YPt3(100) [Pm-3m]/PrScO3(101) [Pnma] interface by ML-r2SCAN+rVV10 with HSE06 band edges (remark: this method failed a lab check; 4f levels left out) -> electron Schottky barrier 2.7 eV
LaMg2MnH8 (P-3m1, #164) by ML-HSE -> estimated E_gap 2.2 eV